compound, symmetry, functional, absorption coefficient at 589 nm from direct transitions [per μm]
SnScAuSe₃, "Pnma, no. 62", ML-r2SCAN+rVV10 shifted to the HSE06 gap, 24
Tc₂BeO₈, "P3̄m1, no. 164", ML-r2SCAN+rVV10 shifted to the HSE06 gap, 0
B8H6P2O2, P-1, ML-r2SCAN+rVV10 shifted to the HSE06 gap, 0
ordered Ba₀.₅Ca₀.₅AgSb₀.₅As₀.₅, "P3̄1m, no. 162", ML-r2SCAN+rVV10 shifted to the HSE06 gap, 21